amorphous Si0.7Al0.3O1.85 in contact with Si was studied in ML-r2SCAN with hybrid band edges (remark: a learned potential made the glass; this method failed a lab check), where its conduction band offset (barrier for electrons) equals 2.7 eV.
the Pb2O3(10-1) [P2_1/c]/In2TiO5(010) [Cmcm] interface was studied in ML-r2SCAN+rVV10 with HSE06 band edges, where its valence band offset ΔEv (positive if lower in the substrate) equals 0.8 eV.
Within an ML model of the study of adsorption in HSE06+D4 (starting from r2SCAN's structures), the (010) surface plane of RuAsS (space group #14) is found to have an OH adsorption energy (HSE06+D4) of -0.1 eV.
Cu3In2(PO4)4 (space group P21/c) was studied in ML-r2SCAN and HSE06, where its electronic contribution to the dielectric constant equals 3.1.